Surrogate-model predictions

| Crystal | Space group | Case | Theory | Remark | Result |
|---|---|---|---|---|---|
| wurtzite AlN | P63mc | Zr-on-Al substitution complexed with the O interstitial | estimated HSE06 hybrid DFT | shallow levels aren't counted | transition level (+/-) above Ev 2.4 eV |
| β-Ga2O3 | - | diffusion of interstitial W, q = +1 | estimated r2SCAN meta-GGA | - | migration barrier 0.94 eV |
| molybdenite (MoS2) | P63/mmc | Al-on-Mo substitution complexed with the O interstitial | ML-HSE06 hybrid DFT | - | pairing energy (positive if bound) for (Al_{Mo}–O_{i}) (q = -3) from Al_{Mo} (q = -3) + O_{i} (q = 0) 0.09 eV |
| rhombohedral LiTaO3 | - | diffusion of interstitial S, q = -2 | ML-HSE06 hybrid DFT | - | migration barrier 1.24 eV |